Machine-learning estimates, not calculations

diamond cubic elemental silicon, indium–nitrogen complex (In_Si–N_i); estimated HSE (remark: shallow levels aren't counted); transition level above valence band (0/-1) 1.12 eV
α-Al2O3 [R-3c], Be on Al's site next to C on Al's site; ML-estimated HSE (remark: shallow levels aren't counted); transition level above valence band (+2/+1) 0.84 eV
baddeleyite-type hafnium dioxide, indium–yttrium complex (In_Hf–Y_Hf); ML-predicted HSE; binding energy (positive if they attract) (In_Hf(+1) + Y_Hf(0) → In_Hf–Y_Hf(+1)) 0.99 eV
monoclinic gallia, rhenium–tin complex (Re_Ga–Sn_Ga); estimated HSE (remark: shallow levels aren't counted); transition level below conduction band (+4/+3) 3.08 eV
rhombohedral lanthanum aluminum oxide [R-3c, No. 167], nitrogen–titanium complex (N_O–Ti_Al); ML-estimated HSE; binding energy (positive if they attract) (N_O(-1) + Ti_Al(0) → N_O–Ti_Al(-1)) 0.11 eV
α-gallium(III) nitride, indium–oxygen complex (In_Ga–O_i); ML-estimated HSE (remark: shallow levels aren't counted); transition level above valence band (0/-2) 2.48 eV
zinc-blende GaAs [F-43m], Y on Ga's site next to interstitial Cu; ML-predicted HSE; binding energy (positive if they attract) (Y_Ga(0) + Cu_i(-1) → Y_Ga–Cu_i(-1)) 0.23 eV
indium gallium zinc oxide [P2/m, No. 10], tantalum–tungsten complex (Ta_Ga–W_In), ordered alloy; surrogate HSE; binding energy (positive if they attract) (between neutral defects) -0.38 eV